Estimates for ideal, clean interfaces

With ML-predicted r²SCAN+rVV10, we obtain for orthorhombic WP2(021) on TiAl3-type NbGa3(101) a work of separation of 2.2 J/m².
With ML-predicted r²SCAN+rVV10, we obtain for rhombohedral Bi2Te3(0001) on monoclinic Ba2Bi2O5(10-1) a work of separation of 0.3 J/m².
Calculations on cubic ScPd3(100) on tetragonal CaHI(001) with ML-predicted r²SCAN+rVV10 (remark: this method failed a lab check: work of separation) yield a work of separation of 0.7 J/m².
With ML-predicted r²SCAN+rVV10, we obtain for a film of Zn(0001) on HfSi2(111) (remark: this method has passed no lab check, and failed one on pairs that react) a work of separation of 1.6 J/m².
With ML-predicted r²SCAN+rVV10, we obtain for tetragonal ZrSiS(001) on cubic ScPd3(100) a work of separation of 1.9 J/m².
Calculations on cubic CsPbF3(100) on tetragonal Ba3In2O6(001) with ML-predicted r²SCAN+rVV10 yield a work of separation of 0.6 J/m².
Calculations on Au(111) on TiAl-ended Ti3AlC(111) (antiperovskite structure) with ML-predicted r²SCAN+rVV10 (remark: this method has passed no lab check, and failed one on pairs that react) yield a work of separation of 3.5 J/m².
With ML-predicted r²SCAN+rVV10, we obtain for Pbcn V2C(110) on I4/mcm Ta5Si3(110) a work of separation of 5.2 J/m².
With ML-predicted r²SCAN+rVV10, we obtain for antifluorite K2Te(111) on orthorhombic Ca3VN3(010) a work of separation of 0.5 J/m².
Calculations on CsCl-type TiRe(111) on hexagonal BaAg5(0001) with ML-predicted r²SCAN+rVV10 yield a work of separation of 2.8 J/m².
With ML-predicted r²SCAN+rVV10, we obtain for cubic Fe(100) on cubic LaMg2(100) a work of separation of 2.6 J/m².
Calculations on hexagonal NbSi2(0001) on β-Ta2N(10-10) with ML-predicted r²SCAN+rVV10 yield a work of separation of 4 J/m².